Estimated by a model fitted to DFT

Interstitial Zn (Znᵢ) diffusion in 3C-silicon carbide (F4̄3m, no. 216) (net charge 0) was studied in ML-r²SCAN, where its migration barrier equals 1.53 eV.

A Ta–Te defect pair (Ta_Zr–Te_O) in monoclinic zirconia (P2₁/c, no. 14) was studied in ML-predicted HSE06 (remark: shallow levels aren't counted), where its trap depth Ec − Et (3+/+) equals 3.53 eV.

Within surrogate HSE06, a Cr–Li defect pair (Crᵢ–Liᵢ) in CdTe (cadmium telluride) is found to have a pairing energy ((Crᵢ-Liᵢ)[3+] formed from Crᵢ[2+] + Liᵢ[+], positive means attraction) of -0.48 eV.

Within ML-estimated r²SCAN, interstitial Cr (Crᵢ) diffusion in ZnO (zinc oxide) (doubly positive) is found to have a migration barrier of 0.87 eV.

Within ML-HSE06, a Cu–vacancy defect pair (Cu_Si–V_N) in sinoite (disilicon dinitride oxide) (remark: shallow levels aren't counted) is found to have a trap depth Ec − Et (0/-) of 4.51 eV.

Interstitial As (Asᵢ) diffusion in ZnTe (zinc telluride) (triply positive) was studied in ML-estimated HSE06, where its migration barrier equals 0.98 eV.

Be on Si's site next to Si on N's site in β-Si3N4 (P63/m) was studied in ML-predicted HSE06 (remark: shallow levels aren't counted), where its trap depth Ec − Et (-/3-) equals 1.23 eV.

Within ML-HSE06, an In–vacancy defect pair (In_Mg–V_O) in MgO (magnesium oxide) is found to have a pairing energy ((In_Mg-V_O)[2+] formed from In_Mg[+] + V_O[+], positive means attraction) of -0.32 eV.

Diffusion of Al-site Sr via Al vacancies in AlN (aluminum nitride) (net charge -4) was studied in estimated HSE06, where its migration barrier equals 2.98 eV.

An Al–Y defect pair (Al_Ga–Y_Ga) in GaN (gallium nitride) was studied in ML-estimated HSE06, where its pairing energy (EF at the VBM, positive means attraction) equals 0.03 eV.

A S–N defect pair (S_N–Nᵢ) in hexagonal boron nitride was studied in ML-predicted HSE06, where its pairing energy (neutral defects, positive means attraction) equals 4.69 eV.

Within ML-predicted HSE06, Mo on In's site next to interstitial C in bixbyite In2O3 (Ia-3) is found to have a pairing energy ((Mo_In-Cᵢ)[0] formed from Mo_In[+] + Cᵢ[0] + e⁻, positive means attraction) of 1.54 eV.

A Na–Na defect pair (Na_Hf–Na_Hf) in HfZrO₄ (HZO) (Pc, no. 7) (compositionally ordered alloy) was studied in ML-estimated HSE06, where its pairing energy ((Na_Hf-Na_Hf)[6-] formed from Na_Hf[3-] + Na_Hf[3-], positive means attraction) equals -1.3 eV.

Interstitial Si (Siᵢ) diffusion in Ge (germanium) (doubly negative) was studied in surrogate r²SCAN, where its migration barrier equals 0.71 eV.

Within ML-HSE06, Cr migration by the vacancy mechanism in Si (Fd-3m) (diamond-cubic, on Si's site, paired with a vacancy of Si, charge +1) is found to have a migration barrier of 1.48 eV.

Within surrogate HSE06, interstitial W (Wᵢ) diffusion in GaAs (gallium arsenide) (singly positive) is found to have a migration barrier of 1.43 eV.